Crystal & Symmetry & Theory & Debye temperature [K] \\
\hline
orthorhombic Zr6CrRu5 & Immm & ML-r2SCAN meta-GGA & 381 \\
Ba4LaCa4 & I4/mmm & ML-r2SCAN meta-GGA & 133 \\
orthorhombic Ca2IrPtSn4 & Amm2 & ML-r2SCAN meta-GGA & 243 \\
tetragonal Zr2Ni2Pd2ZnAl & P-4m2 & ML-r2SCAN meta-GGA & 253 \\
ZrIr2Te & Cmcm & ML-r2SCAN meta-GGA & 243 \\
Co11Ni2Zn3 & R-3m & ML-r2SCAN meta-GGA & 426 \\
hexagonal Mg4Al3 & P6/mmm & ML-r2SCAN meta-GGA & 419 \\
trigonal BaSnGe & P3m1 & ML-r2SCAN meta-GGA & 225 \\
tetragonal Au6MgSb & I4/mmm & ML-r2SCAN meta-GGA & 145 \\
orthorhombic LiHf2Al2Pt17 & Pmma & ML-r2SCAN meta-GGA & 299 \\
ZnTi3C2 MAX phase & - & ML-r2SCAN meta-GGA & 583 \\
BaLaAu & P4/nmm & ML-r2SCAN meta-GGA & 114 \\
tetragonal La5AgPd4 & P4/mmm & ML-r2SCAN meta-GGA & 161 \\
tetragonal RbSmP2S7 & P4_122 & ML-r2SCAN meta-GGA & 210 \\
tetragonal SbMn2S4 & P4/nnc & ML-r2SCAN+rVV10 & 242 \\
ScCo2CP & Cmcm & ML-r2SCAN meta-GGA & 584 \\
ScCo3Ge2 & C2/m & ML-r2SCAN meta-GGA & 429 \\
AgGaTeSe & I212121 & ML-r2SCAN+rVV10 & 182 \\
TiSnGe3PtW4 & Pca21 & ML-r2SCAN meta-GGA & 334 \\
O9Te8 & P1 & ML-r2SCAN meta-GGA & 194 \\
hexagonal YPdIn & P-62m & ML-r2SCAN meta-GGA & 234 \\
CaMgCo2F8 & P-1 & ML-r2SCAN+U & 434 \\
C4H18Cl6Cd3N2La2S2 & P-1 & ML-r2SCAN+rVV10 & 240 \\
Fe2MoIn & Fm-3m & ML-r2SCAN meta-GGA & 382 \\